# Values estimated by a neural network for materials that may not exist

Al3Sc(111) on LiTaO3(10−10) (lithium niobate structure) by ML-r²SCAN+rVV10 with HSE06 band edges -> Schottky barrier Φn 0.79 eV